Calculated results with some random noise added

Formula  Space group  Case  Method  Remark  Result
monoclinic ZrO2  P21/c  nearest-neighbor pair of silicon in place of one zirconium atom and a magnesium atom occupying a zirconium site  approximate HSE06  the host may rearrange around Mg_Zr–Si_Zr(+1); a lower state of Mg_Zr–Si_Zr(+1) may be missing; the host may rearrange around Mg_Zr(+2)  binding energy (positive if they attract) (Fermi level at the host's own trapped hole's level) 0.38 eV
α-Al2O3  -  N on O's site next to a vacancy of Al  approximate HSE06  N_O–v_Al can rearrange into a lower defect; v_Al can rearrange into a lower defect  reaction energy gain for N_O(0) + v_Al(0) → N_O–v_Al(0) 3.91 eV
beta-Ga2O3  C2/m  Li in place of one Ga atom next to Ti on the Ga site  approximate HSE06  -  binding energy (positive if they attract) (between neutral defects) 3.16 eV
m-HfO2  -  substitutional Al on the Hf sublattice paired with Sc at a Hf site  approximate HSE06  the host may rearrange around Al_Hf–Sc_Hf(0); the host may rearrange around Al_Hf(+1); the host may rearrange around Sc_Hf(+1)  binding energy (positive if they attract) (Fermi level at the host's own trapped hole's level) 0.93 eV
α-GaN  -  Ge_Ga substitution next to germanium replacing a gallium atom  approximate HSE06  -  binding energy with pair and constituents neutral -0.37 eV
alpha-quartz SiO2  -  nearest-neighbor pair of N at an O site and substitutional F on the O sublattice  approximate HSE06  F_O–N_O(+1) has rearranged away from the named sites  equilibrium binding energy at the valence band's top -0.36 eV
c-Si  -  complex of Ge at a Si site and an extra, interstitial Ni atom  approximate HSE06  Ge_Si–Ni_i(0) is lower with its parts further apart  binding energy for Ge_Si(0) + Ni_i(0) → Ge_Si–Ni_i(0) -0.57 eV
Hf0.5Zr0.5O2 in hafnia's polar orthorhombic form, with Hf and Zr in alternate (001) planes  -  Sr_Hf substitutional defect adjacent to the Y_Hf substitutional defect  approximate HSE06  the host may rearrange around Sr_Hf–Y_Hf(+2); the host may rearrange around Sr_Hf(+2); the host may rearrange around Y_Hf(+1)  binding energy evaluated at the host's own trapped hole's level 0.21 eV